Surrogate-model predictions

| compound | theory | remark | work of separation [J/m²] |
|---|---|---|---|
| TaRu(110) covered by YAg(111) | ML-predicted r²SCAN+rVV10 | - | 3.15 |
| P-3m1 Ta2C(01-11) on C2/c SnNb2O6(100) | ML-predicted r²SCAN+rVV10 | this method failed a lab check: work of separation | 1.31 |
| Cr3C2(001) covered by Y4C5(010) | ML-predicted r²SCAN+rVV10 | - | 3.62 |
| ScSi(010) covered by Gd2BiO2(103) | ML-predicted r²SCAN+rVV10 | - | 1.54 |
| I4/mcm Ta5Si3(211) on Fm-3m Th(100) | ML-predicted r²SCAN+rVV10 | - | 3.13 |
| RuTe2(100) covered by VN(100) | ML-predicted r²SCAN+rVV10 | this method failed a lab check: work of separation | 1 |
| K2Te(111) covered by BaAg5(0001) | ML-predicted r²SCAN+rVV10 | this method failed a lab check: work of separation | 0.56 |
| P4/nmm LaOCl(001) on Pnma PrScO3(101) | ML-predicted r²SCAN+rVV10 | - | 0.74 |
| PdGa(110) covered by TaIr3(110) | ML-predicted r²SCAN+rVV10 | - | 4.52 |
| Li2ZrF6(10-11) covered by Tm2O2S(0001) | ML-predicted r²SCAN+rVV10 | - | 0.68 |
| MgB9N(0001) covered by PdCoO2(0001) | ML-predicted r²SCAN+rVV10 | this method failed a lab check: work of separation | 5.27 |
| NdSe2(100) covered by TmTl(100) | ML-predicted r²SCAN+rVV10 | this method failed a lab check: work of separation | 1.97 |
| RbNdS2(10-14) covered by Ag(110) | ML-predicted r²SCAN+rVV10 | this method failed a lab check: work of separation | 0.83 |
| Cu2ZnSnS4(100) covered by AlTi4N3(0001) | ML-predicted r²SCAN+rVV10 | this method failed a lab check: work of separation | 3.17 |
| BaNiO3(11-20) covered by OsSi(100) | ML-predicted r²SCAN+rVV10 | - | 2.66 |
| AgScO2(01-12) covered by YCu5(10-10) | ML-predicted r²SCAN+rVV10 | this method failed a lab check: work of separation | 2.22 |
| Sr2PdO3(001) covered by Ag2BaSnS4(100) | ML-predicted r²SCAN+rVV10 | - | 0.42 |
| YOF(0001) covered by MgBr2(0001) | ML-predicted r²SCAN+rVV10 | - | 0.29 |
| ScSb(100) covered by Pt3Si(11-1) | ML-predicted r²SCAN+rVV10 | - | 2.36 |
| Ca(111) on top of YF3(010) | ML-predicted r²SCAN+rVV10 | this method failed a lab check: a work of adhesion's change between two substrates | 0.57 |
| PaAs(100) covered by ZrSiS(001) | ML-predicted r²SCAN+rVV10 | - | 1.14 |
| P63/mmc Lu(0001) on Fd-3m C(110) | ML-predicted r²SCAN+rVV10 | this method failed a lab check: work of separation | 4.79 |
| KAuO2(010) covered by ZnGa2Te4(100) | ML-predicted r²SCAN+rVV10 | - | 0.26 |
| rhombohedral MoS2(0001) covered by Mg2PN3(100) | ML-predicted r²SCAN+rVV10 | - | 0.48 |